Rough figures, taken from calculations and perturbed at random.

The approximate r2SCAN+rVV10 separation work for Hf₂Si(211) on top of CaIn₂P₂(0001) (remark: this method failed a lab check: work of separation) is about 2.15 J/m².
For Pbcn BiVO4(010) on P21/c La2SiO5(100), approximate r2SCAN+rVV10 gives the separation work as about 1.4 J/m².
Checked the approximate r2SCAN+rVV10 separation work for SrSn(010) on top of PtSb(10-10) and got about 1.40 J/m².
Modelling ZrSiO₄(100) (zircon type) with an In(101) overlayer (remark: this method failed a lab check: a work of adhesion's change between two substrates) with approximate r2SCAN+rVV10, one finds that the ideal work of separation (W_sep) is 0.58 J/m².
For the separation work for Bi₂Sn₂O₇(110) on top of SnTe(110), the approximate r2SCAN+rVV10 value is 0.7 J/m².
Property: ideal work of separation (W_sep); system: KCl(001) (rock salt type) with a Pt(001) overlayer (remark: this method failed a lab check: a work of adhesion's change between two substrates); approximate r2SCAN+rVV10 value: about 0.8 J/m².
The value we adopt for the approximate r2SCAN+rVV10 separation work of RuAl(110) on top of Ba₂TiO₄(10-1) (remark: this method failed a lab check: work of separation) is 1.05 J/m².
In this work, the separation work for SrZn₂As₂(10-11) on top of SrAs(10-10) at the approximate r2SCAN+rVV10 level is about 0.82 J/m².
For the ideal work of separation (W_sep) of LaAlO₃(10−14) (rhombohedral perovskite type) with a W(110) overlayer (remark: this method failed a lab check: a work of adhesion's change between two substrates), approximate r2SCAN+rVV10 yields 2.09 J/m².
Density functional theory with approximate r2SCAN+rVV10 puts the separation work for Li(110) on top of MgAl₂Se₄(0001) (remark: this method failed a lab check: work of separation) at 0.3 J/m².
This section concerns Cu₂HgSiTe₄(110) on top of Pb₂O₃(10-1), whose separation work in approximate r2SCAN+rVV10 is 0.4 J/m².
Applied to HoRh(110) on top of Ca(110), approximate r2SCAN+rVV10 gives the separation work as about 1.85 J/m².
For CuBSe₂(110) on top of RbLuS₂(10-14), we find the approximate r2SCAN+rVV10 separation work to be about 0.9 J/m².
If approximate r2SCAN+rVV10 is used for Pt(111) on top of Te₂O₅(001) (remark: this method failed a lab check: work of separation), the resulting separation work is 0.58 J/m².
